Approximate values from a learned model for possibly hypothetical materials (not simulated directly)

We ran ML-DFT-r2SCAN on a (111) slab of CaTcSb3 (Pbcm) and found that its specific surface energy is 0.70 J m⁻².
We ran ML-DFT-PBEsol on the (150) surface of Cr2GaC (Cmcm) and found that its specific surface energy is 2.04 J m⁻².
We ran ML-DFT-r2SCAN on the (021) surface of BaNiScS3 (P-1) and found that its specific surface energy is 0.54 J m⁻².
We ran ML-r2SCAN+rVV10 on a (110) slab of strontium selenide (Fm-3m) and found that its specific surface energy is 0.86 J m⁻².
When a (10-14) slab of Rh2Ir2Cu (R-3m) is calculated with ML-DFT-r2SCAN, the specific surface energy is 2.32 J m⁻².
We ran ML-DFT-r2SCAN on a (010) slab of GdICl2 (P2_1/m) and found that its specific surface energy is 0.08 J m⁻².
When a (111) slab of ordered Mg0.5Cd2.5As2 (Ibca) is calculated with ML-DFT-r2SCAN, the specific surface energy is 0.43 J m⁻².
We ran ML-r2SCAN+rVV10 on the (0001) surface of Bi4InS7 (P-3m1) and found that its specific surface energy is 0.16 J m⁻².
When a (0001) slab of HgCd2Te3 (P3m1) is calculated with ML-r2SCAN+rVV10, the specific surface energy is 0.28 J m⁻².
We ran ML-r2SCAN+rVV10 on a (40-1) slab of Y2S2Cl (C2/m) and found that its specific surface energy is 0.56 J m⁻².
When a (11-20) slab of Zr15WN16 (P-6m2) is calculated with ML-DFT-r2SCAN, the specific surface energy is 2.14 J m⁻².
We ran ML-DFT-r2SCAN on a (110) slab of ordered Ti0.3Zr0.7O2 (Cmmm) and found that its specific surface energy is 1.01 J m⁻².
We ran ML-DFT-r2SCAN on a (100) slab of Sc6Bi5Sb (C2/m) and found that its specific surface energy is 0.56 J m⁻².
We ran ML-DFT-r2SCAN on a (013) slab of Rh17Ge9 (Amm2) and found that its specific surface energy is 1.76 J m⁻².
We ran ML-r2SCAN+rVV10 on a (310) slab of CeZr4N4 (I4/m) and found that its specific surface energy is 1.72 J m⁻².
We ran ML-r2SCAN+U on a (01-15) slab of copper fluorosilicate (R-3) and found that its specific surface energy is 0.48 J m⁻².